Q: What does ML-RPBE give for the (0 2 1) facet of Cu18PtSe7S3I in Cmmm?
A: The ΔE_H (RPBE) is 0.06 eV.

Task: estimate the ML-r2SCAN+U result for the (1 0 1) facet of Zn10O11 in P-1.
Answer: surface energy γ 0.98 J m-2